Estimated by a model fitted to DFT

Calculations on hexagonal Ru(10-11)/trigonal Ta2C(01-11) with ML-estimated r²SCAN+rVV10 yield an interfacial work of separation of 5.03 J/m².
With ML-estimated r²SCAN+rVV10, we obtain for bcc Cr(110)/AlB2-type YSi2(11-20) an interfacial work of separation of 2.9 J/m².
Calculations on orthorhombic PtSi(101)/monoclinic NbAs2(001) with ML-estimated r²SCAN+rVV10 yield an interfacial work of separation of 2.8 J/m².
With ML-estimated r²SCAN+rVV10, we obtain for cubic YH2(111)/cubic ZnS(111)B (remark: this method failed a lab check: work of separation) an interfacial work of separation of 1.48 J/m².